PbAgNd<sub>3</sub>Se<sub>7</sub> (P6<sub>3</sub>), (0001) face / ML-RPBE / RPBE adsorption energy of H: 0.1 eV
NiBiO<sub>4</sub>B (P2<sub>1</sub>/c) / ML-r²SCAN / low-frequency dielectric constant: 16
IrO<sub>2</sub>(110) contact to ML SnSe<sub>2</sub> / ML-r2SCAN+rVV10 / unrelaxed W<sub>sep</sub>: 0.7 J m⁻²
zirconium lanthanum aluminum oxide glass (La/(Zr+La+Al) = 0.34, Al/(Zr+La+Al) = 0.05) / ML-r2SCAN+rVV10 (remark: a learned potential made the glass) / gravimetric density: 5.7 g/cm³